ML-r2SCAN+U+rVV10 gives CrRuCl<sub>6</sub> (No. 5) a m<sub>h</sub>* of 5 m0.
ML-r2SCAN+rVV10 gives C<sub>12</sub>H<sub>14</sub>N<sub>4</sub>NiO<sub>6</sub> (No. 12) a m<sub>h</sub>* of 9 m0.
ML-r2SCAN+rVV10 gives ZrP<sub>2</sub>S<sub>8</sub> (No. 118) a m<sub>h</sub>* of 2.3 m0.
ML-r2SCAN gives Sr<sub>2</sub>Sc<sub>2</sub>Te<sub>5</sub> (No. 62) a m<sub>h</sub>* of 0.5 m0.
ML-r2SCAN predicts that BaAu<sub>8</sub>O<sub>14</sub> (No. 164) has a m<sub>h</sub>* of 4 m0.
ML-r2SCAN+rVV10 gives Ge<sub>14</sub>H<sub>8</sub>AgCl<sub>3</sub>O<sub>3</sub> (No. 2) a m<sub>h</sub>* of 1.1 m0.
ML-r2SCAN gives K2Ge(OH)6 (R-3) a m<sub>h</sub>* of 10 m0.
ML-r2SCAN predicts that NaMn3CrSe5 (Ama2) has a m<sub>h</sub>* of 1.7 m0.